Estimated by a model fitted to DFT

{"formula": "hexagonal lanthanum sesquioxide", "case": "S_i migration, q = 0", "xc": "ML-r2SCAN meta-GGA", "migration barrier [eV]": 0.9}
{"formula": "GaP (gallium monophosphide)", "case": "Si–vacancy pair moving on the Ga sublattice, q = -2", "xc": "estimated HSE06 hybrid DFT", "migration barrier [eV]": 2.61}